Estimated by a model fitted to DFT

* 2H-WSe2 (space group P63/mmc), Ga on W's site next to Na on W's site: surrogate HSE binding energy of the complex (Ga_W⁻ + Na_W⁻ → (Ga_W–Na_W)²⁻, energy released on pairing) 0.78 eV
* 4H-SiC (space group P6_3mc, #186), Sc_Si–S_Si: ML-predicted HSE binding energy of the complex (S_Si²⁺ + Sc_Si⁻ → (S_Si–Sc_Si)⁺, energy released on pairing) 1.17 eV